LaRuSi (P21/c) | ML-DFT (r2SCAN) | imaginary part of the interband dielectric function at 0.5 eV 42
ReFeB4 (Pmma) | ML-DFT (r2SCAN) | CIELAB lightness L* 74
In₂AsRuPbO₇ (P2₁) | ML-hybrid DFT (HSE06) | refractive index anisotropy (Δn) 0.11
Cr₄Rh₅ (I4/mmm) | ML-DFT (r2SCAN) | log-log slope of magnetic moment versus volume 1.5